According to ML-r2SCAN and r2SCAN+rVV10, In₆AsPS₆ (No. 198) has a birefringence of 0.00.
At the ML-HSE06, of the electrons alone, at long wavelengths level, SrLa2Ti4O12 (Amm2) shows a birefringence of 0.05.
At the ML-r2SCAN+U and HSE06 level, Be₂NiF₆ (No. 139) shows a birefringence of 0.01.
At the ML-r2SCANh, of the electrons alone, at long wavelengths level, CsNa₂Sm₂Mg₆Al₅Te₁₈ (No. 1) shows a birefringence of 0.08.
According to ML-HSEsol, of the electrons alone, at long wavelengths, CuGaSbSe (No. 9) has a birefringence of 0.19.
According to ML-HSE06, Cs₂PbP₄O₁₂ (No. 82) has a birefringence of 0.01.
At the ML-r2SCAN and r2SCAN+rVV10 level, Ba₂Ca₂As₂O (No. 139) shows a birefringence of 0.22.
According to ML-HSE06, Ca₃GaRhS₆ (No. 167) has a birefringence of 0.27.
At the ML-HSE06 level, Cs₂ZrGe₂O₇ (No. 15) shows a birefringence of 0.06.
According to ML-r2SCANh, of the electrons alone, at long wavelengths, BaSr₃Ti₄O₁₂ (No. 107) has a birefringence of 0.04.
According to ML-r2SCAN, Ti₃O₃N₂ (No. 63) has a birefringence of 0.40.
According to ML-r2SCAN, of the electrons alone, at long wavelengths, Ca₄Mg₂MoWO₁₂ (No. 87) has a birefringence of 0.02.